Values estimated by a neural network for materials that may not exist (not simulated directly):

ML-r²SCAN+rVV10 run on Pnnm Ti2Se(100) on Fm-3m ScSe(100) (remark: this method failed a lab check) finished: work of separation = 1.65 J/m²
ML-r²SCAN+rVV10 run on B2 YAg(110)/orthorhombic NiSi(011) junction (remark: this method failed a lab check) finished: work of separation = 2.99 J/m²